Surrogate-model predictions

| Formula | Functional | Work of separation [J/m²] |
|---|---|---|
| Cccm SrGa2Te4(110) with a P-6m2 GaSe(0001) overlayer | ML-predicted r²SCAN+rVV10 | 0.2 |